Values estimated by a neural network for real and hypothetical materials.

With ML-r²SCAN, we obtain for La3ZnAl3 (C2/m) a resistivity times mean free path along worst axis of 54 ×10⁻¹⁶ Ω m².

Calculations on Zr$_3$AuGa$_5$ (P$\bar{6}$2m, hexagonal) with ML-r²SCAN yield a resistivity times mean free path along worst axis of 26.8 ×10⁻¹⁶ Ω m².